Estimated by a model fitted to DFT

P on N's site next to Si on B's site in c-BN was studied in estimated HSE06, where its binding energy of the pair in charge state +1 equals -0.46 eV.